amorphous Al66Ta23B11 oxide
functional: ML-r²SCAN with HSE06's shift
remark: a learned potential made the glass; this method failed a lab check
estimated E_g (Tauc): 5.05 eV

W2B/c-BN(001)
functional: ML-r2SCAN
interfacial energy γ: 4.54 J/m2

K3La2Mg4As3Se4 (P-3m1), (01-14) surface
functional: ML-r2SCAN
ionization potential (IP): 3.97 eV

tetragonal NiCrGeO6 (P42nm)
functional: ML-r²SCAN+U
remark: without LO-TO splitting
top zone-centre optical mode: 795 1/cm

AuInSiH4 (P222)
functional: ML-r2SCAN
average lattice thermal conductivity κ_L at 300 K without isotope scattering (Boltzmann transport equation, r2SCAN): 1.55 W/mK

(001) orthorhombic Co8Fe surface (Cmcm)
functional: ML-r²SCAN+rVV10
work function Φ: 4.94 eV

monoclinic Gd6ZnSiO12 (Cm), H_i
functional: an ML model of the study of a defect (r²SCAN, against HSE06's band edges)
remark: further charges may be stable
defect formation enthalpy at mid-gap E_F under the growth conditions most favourable to the defect: 0.65 eV

monoclinic RaSr2TeO6 (P21/c)
functional: ML-r2SCAN
conduction-band effective mass: 0.47 mₑ

tetragonal Sn4O(PO4)2 (I-42m)
functional: ML-HSE06
estimated bandgap: 3.74 eV

TaMoN/AlP(110)
functional: ML-r²SCAN with HSE06 band edges
remark: this method failed a lab check
n-type SBH: 0.66 eV

Zn0.5625Cd0.4375Se/Zn0.25Cd0.625Mg0.125S on Ge(001)
functional: ML-HSE06+SOC
remark: this method failed a lab check
band offset VBM(Zn0.5625Cd0.4375Se) − VBM(Zn0.25Cd0.625Mg0.125S): 0.80 eV

(110) tetragonal Rb8Au5Cl surface (I-4)
functional: ML-RPBE
RPBE-calculated adsorption energy E_ads for HCOO: -1.89 eV

orthorhombic Ba3Mg9Be10Cd4Te26 (Fdd2), at 300 kelvin
functional: ML-r²SCAN+rVV10
isotopically pure lattice thermal conductivity: 1.17 W/mK

Ag(001) bonded to V-terminated V3Si(001)
functional: ML-r²SCAN+rVV10
remark: this method failed a lab check
work of separation W_sep: 2.60 J/m2

NbNi3/GaP(001)
functional: ML-r²SCAN with HSE06 band edges
remark: this method failed a lab check
n-type SBH: 1.21 eV

tetragonal MnScHf2N4 (P4/mmm)
functional: ML-r2SCAN
intrinsic resistivity at 300 K: 27.4 μΩ-cm